Output of a DFT surrogate for known or invented materials (not simulated directly):

| Formula | Space group | Functional | Remark | Predicted E<sub>gap</sub> [eV] |
|---|---|---|---|---|
| Cl<sub>2</sub>O<sub>5</sub> | No. 14 | ML-HSE06 | - | 4.82 |
| MgNiGe<sub>2</sub>O<sub>6</sub> | No. 15 | ML-HSE06 | - | 4.06 |
| Tm<sub>2</sub>Mg<sub>2</sub>Cu<sub>5</sub>O<sub>12</sub> | No. 2 | ML-HSE06 | 4f levels left out | 1.47 |
| Y<sub>4</sub>Hf<sub>3</sub>ZrAg<sub>4</sub>Te<sub>16</sub> | No. 10 | ML-HSE06 | - | 0.63 |
| K<sub>3</sub>PbIn<sub>3</sub>Br<sub>8</sub> | No. 8 | ML-HSE06 | - | 2.88 |
| Nb<sub>3</sub>VAsP<sub>2</sub> | No. 83 | ML-HSE06 | - | 0.00 |
| Lu<sub>3</sub>Rh<sub>2</sub>Cd | No. 123 | ML-HSE06 | - | 0.00 |
| Na<sub>2</sub>Ca<sub>3</sub>Cl<sub>8</sub> | No. 12 | ML-HSE06 | - | 6.87 |